| formula | functional | remark | effective work function [eV] |
|---|---|---|---|
| interface between Ta$_{3}$Tc and a-HfO$_{2}$, with 4.5 O/nm² at the interface | ML-r²SCAN | a learned potential made the glass; this method failed a lab check | 3.99 |